Estimates, from a fitted model

ML-estimated energy gap [electronvolts]
CsEu3ScHgTe6 | 1.11
Cs4Na6Cd2Cl20Pd3 | 2.03
Zn0.7S0.72Ga0.28P0.3 | 2.71
Cd0.3Mg0.7Te | 2.72
HgS0.8Se0.2 | 0.89
CaZnS2O8 | 6.97
Rb2Sn2(BrCl)3 | 2.72
SnSeN2O6 | 4.09
NdB2.7La0.3O6 | 6.56
Li3Bi6Te10I (space group Pnma, #62) | 0.31
Ag3TaS3.83Se0.17 (space group P-43m, #215) | 2.59
KCuTeSe4 | 1.28
ordered InAgTe0.5S1.5 | 1.60
Al0.1Ga0.9Sb | 0.84
Ba0.13Sr1.87BeWO6 | 3.63
CsBr3Cl | 2.53
Sb2S | 0.79
Ba4.25Ca0.75Gd8Mg4O21 | 5.22
W0.9Mo0.1O2 | 1.03
PZn2BiO6 | 3.31
CaH4C2Se2N2O2 | 3.47
NaEuDySe3 | 2.03
RuRhF6 | 1.92
Al0.56In0.44As | 1.69